Compound	Space group	Case	Method	Remark	Result
crystalline HfTiN2 gate electrode on a-HfSiO4, with 7 O/nm² at the interface	-	-	ML-r2SCAN	a learned potential made the glass; this method failed a lab check	effective work function 5.2 eV
Nb3Au2 on CdSe(10-10)	-	-	ML-r2SCAN	-	interface energy 0.5 J/m²
W2C(010) on top of cubic ZrO2(111), coincidence cell 2	-	-	ML-r2SCAN+rVV10 with HSE06 band edges	this method failed a lab check	electron barrier 1.3 eV
ScInAg2SeS3	C2/m	-	ML-HSE06	-	estimated band gap 1.4 eV
Cu3TaSe4(100)/CaF2(111) heterojunction	-	-	ML-r2SCAN+rVV10 with HSE06 band edges	-	valence offset (film less substrate) 4.6 eV
Ni3Si(110) with an Er(0001) overlayer	-	-	ML-r2SCAN+rVV10	this method failed a lab check	work of separation 4.4 J/m²
Al16Ge11Te	P-4	-	ML-r2SCAN	-	bulk modulus 69 GPa
Sr2NdCu2NbO8	I4/mcm	-	ML-r2SCAN	-	electron effective mass 1.0 m_e
KIrPtSiAs	Imm2	(001) surface	ML-r2SCAN	-	adsorption energy of N by r2SCAN 1.6 eV
barium niobium technetium oxide BaNbTcO7	Cc	-	ML-PBEsol+U	-	static dielectric constant 20
barium calcium nitride BaCa2N2	C2/m	(11-1) facet	ML-r2SCAN	-	ionization potential 1.9 eV
BaRu2Ga9 intermetallic	P6/mmm	(0001) facet	ML-r2SCAN	-	work function 3.5 eV
calcium lanthanum platinum oxide Ca2LaPtO6	P2_1/c	(201) facet	ML-r2SCAN	-	surface energy 1.0 J/m2
Hf2GeN4	Cmmm	-	ML-r2SCAN	-	estimated band gap 0.2 eV
CaNb2O6(010)/cubic CdS(110) heterojunction	-	-	ML-r2SCAN+rVV10 with HSE06 band edges	-	valence offset (film less substrate) -2.0 eV
melt-quenched amorphous C29N43Ge28 (ρ = 2.742 g/cm³)	-	-	ML-r2SCAN	a learned potential made the glass	static dielectric constant 10